Machine-learning estimates for possibly hypothetical materials (not simulated directly).

crystal; method; n-type SBH [eV]
rock salt-type BaO(110) covered by Re(0001); ML-r2SCAN+rVV10 with HSE06 band edges; 0.32
rock salt-type KBr(110) covered by RuAl(110); ML-r2SCAN+rVV10 with HSE06 band edges; 2.03
Al(001) on MgCO3(10−14) (calcite structure); ML-r2SCAN+rVV10 with HSE06 band edges; 2.24
fluorite-type ThO₂(110) covered by Tl(0001); ML-r2SCAN+rVV10 with HSE06 band edges; 2.95
scheelite-type BaWO₄(001) covered by In(101); ML-r2SCAN+rVV10 with HSE06 band edges; 1.84
pseudobrookite-type Ta₃N₅(011) covered by Os(0001); ML-r2SCAN+rVV10 with HSE06 band edges; 0.41
delafossite-type CuAlO₂(011̄2) covered by Ag(001); ML-r2SCAN+rVV10 with HSE06 band edges; 1.45
BaO-terminated cubic perovskite-type BaSnO₃(001) covered by Rh(111); ML-r2SCAN+rVV10 with HSE06 band edges; 0.06
orthorhombic perovskite-type LaGaO₃(120) covered by Ir(001); ML-r2SCAN+rVV10 with HSE06 band edges; 2.82
Ta(110) on SnO2(101) (rutile structure); ML-r2SCAN+rVV10 with HSE06 band edges; -0.31
Sr-terminated orthorhombic perovskite-type SrHfO₃(010) covered by Mo(110); ML-r2SCAN+rVV10 with HSE06 band edges; 1.75
K(110) on Ta2O5(111) (B-type pentoxide structure); ML-r2SCAN+rVV10 with HSE06 band edges; 0.35
orthorhombic perovskite-type YAlO₃(100) covered by Sb(0001); ML-r2SCAN+rVV10 with HSE06 band edges; 3.80
In₂O₃(112̄0) (corundum type) covered by Bi(0001); ML-r2SCAN+rVV10 with HSE06 band edges; -0.42
X2 oxyorthosilicate-type Y₂SiO₅(001) covered by CoAl(110); ML-r2SCAN+rVV10 with HSE06 band edges; 3.15
Pt3Sn(111) on WO3(−101) (monoclinic tungsten trioxide structure); ML-r2SCAN+rVV10 with HSE06 band edges; 0.09
monazite-type LaPO₄(010) covered by Ag(001); ML-r2SCAN+rVV10 with HSE06 band edges; 3.41
Pb-terminated tetragonal perovskite-type PbTiO₃(100) covered by In(101); ML-r2SCAN+rVV10 with HSE06 band edges; 1.08
orthorhombic perovskite-type NaTaO₃(120) covered by CuZn(110); ML-r2SCAN+rVV10 with HSE06 band edges; 0.13
scheelite-type BaWO₄(001) covered by Pb(111); ML-r2SCAN+rVV10 with HSE06 band edges; 2.02
rutile-type MgF₂(101) covered by CuZn(110); ML-r2SCAN+rVV10 with HSE06 band edges; 3.25
cubic perovskite-type KTaO₃(110) covered by Cu(001); ML-r2SCAN+rVV10 with HSE06 band edges; -0.38
rock salt-type SrO(110) covered by CuZn(110); ML-r2SCAN+rVV10 with HSE06 band edges; 1.69
Ga₂O₃(100) (β-gallia type) covered by RuAl(110); ML-r2SCAN+rVV10 with HSE06 band edges; 0.32
Cu3Au(111) on LiGaO2(100) (β-NaFeO2 structure); ML-r2SCAN+rVV10 with HSE06 band edges; 2.05
fluorite-type SrF₂(110) covered by TiAl(101); ML-r2SCAN+rVV10 with HSE06 band edges; 2.55
rock salt-type BaO(001) covered by Rh(111); ML-r2SCAN+rVV10 with HSE06 band edges; 1.74
Zr-terminated orthorhombic perovskite-type CaZrO₃(010) covered by Sb(0001); ML-r2SCAN+rVV10 with HSE06 band edges; 3.02
matlockite-type LaOCl(001) covered by Pb(111); ML-r2SCAN+rVV10 with HSE06 band edges; 1.47
zircon-type YPO₄(100) covered by Cu(111); ML-r2SCAN+rVV10 with HSE06 band edges; 3.64
fluorite-type CeO₂(110) covered by CuPd(110); ML-r2SCAN+rVV10 with HSE06 band edges; 1.07
scheelite-type PbWO₄(101) covered by TiAl(101); ML-r2SCAN+rVV10 with HSE06 band edges; 1.24